ML-r²SCAN+rVV10 gives PbPtS₄ [C2/c, #15] a bulk modulus B of 36.5 GPa.